## CsYCoS₃ (space group Cmcm, orthorhombic)
ML-r2SCAN+rVV10 results
heat of formation: -1.6 eV/atom

## GeSb₂Te₄ (0001)/trigonal GeO₂ (10-11) heterojunction
ML-r2SCAN+rVV10 with HSE06 band edges results
band offset VBM(GeSb₂Te₄) − VBM(GeO₂): 4.0 eV

## CuPdGa (space group Pnma, orthorhombic)
ML-r2SCAN results
bulk modulus B0: 153 GPa

## Ra₃US₇ (space group Imm2, orthorhombic)
ML-r2SCAN+rVV10 results
mh*: 4 m_0

## CoBi₇Mo₃Ir (space group C2/m, monoclinic)
ML-r2SCAN+rVV10 results
bulk modulus B0: 52 GPa

## Ac₂Ge₂S₄O₁₉ (space group P2₁/c, monoclinic)
ML-r2SCAN results
mh*: 13 m_0

## junction between β-Al₁.₅Ga₀.₅O₃ and β-In₀.₂₅Ga₁.₇₅O₃ on β-Al₀.₂₅Ga₁.₇₅O₃(−201)
an ML model of a dielectric-dependent hybrid with spin–orbit coupling results
remark: this method failed a lab check
band offset VBM(β-Al₁.₅Ga₀.₅O₃) − VBM(β-In₀.₂₅Ga₁.₇₅O₃): -0.5 eV

## amorphous Si46B23La16Al15 oxide
ML-r2SCAN+rVV10 results
remark: a learned potential made the glass
Young's modulus E: 62 GPa